compound  symmetry  case  functional  remark  result
Y2ZnS4  Pnma  bismuth-on-yttrium substitution, under the most favorable growth conditions for the defect  ML-r2SCAN with HSE06 band edges  further charges may be stable  midgap formation energy 0.22 eV
RaIrF6  R-3  -  ML-r²SCAN  without LO-TO splitting  highest phonon wavenumber at q = 0 (without LO–TO splitting) 605 cm⁻¹
crystalline Mo3TaC4/a-Al2O3 gate stack  -  -  ML-r²SCAN  a learned potential made the glass  unrelaxed W_sep 1.02 J/m²
Y5Al2In3Se15  R3m  -  ML-r²SCAN  -  predicted E_gap 0.80 eV
In0.375Al0.5Ga0.125N/GaN heterojunction grown on GaN(0001)  -  -  ML-HSE06 + SOC  this method failed a lab check  valence-band edge of In0.375Al0.5Ga0.125N above that of GaN 0.18 eV
BaIn2Te4  Cccm  -  ML-r²SCAN  -  predicted E_gap 1.31 eV
LiPbNpO5  C2/c  -  ML-r²SCAN  -  total (electronic + ionic) dielectric constant 18.3
amorphous Hf66Te22N12 oxide  -  -  ML-r²SCAN  a learned potential made the glass  dielectric constant κ (static) 17.4